Estimates, from a fitted model

# ML-estimated lattice thermal conductivity [W/m·K]
Yb0.94Fe4Sb10.863Bi1.207 | 1.12
Sn3Zn9As10 | 2.55
La3Ni12.42B2.58 | 6.3
Ag0.97InZn0.03Se2 | 0.51
CuSrO (space group Pnma) | 4.03
AlCa3Sb3 (space group P21/c) | 1.37
CuIn0.37Al0.63Te2 | 4.06
Sr4SiSeO4 | 2.03
AgRh2Te4 | 2.44
Eu0.576Ca0.384Fe4Sb11.94 | 1.45
SnKPS5 (space group P-1) | 0.83
BiCoTi | 9.9
PtFeSm6 | 1.43
Y6GeTe2 (space group P-62m) | 2.96
Ag3GeP7 | 1.74
CsLiSm2Se4 (space group Cmcm) | 1.49
Ba3Zn3Sb8Sn3 | 1.05
Sr0.57Eu0.38Fe4Sb12 | 1.49
Ce3CdSb5 | 1.54
AgBi(PTe3)2 | 0.64
EuPd0.02Ni1.98As2 (space group I4/mmm) | 3.70
Pb0.39Sn0.61S | 0.69
Eu2BaSb2 (space group P63/mmc) | 1.30